Machine-learning estimates, not calculations

With ML-estimated r²SCAN+rVV10, we obtain for hexagonal Mg(10-11) grown on orthorhombic SiS<sub>2</sub>(110) (remark: this method failed a lab check: work of separation) a work of separation per unit area of 0.2 J/m^2.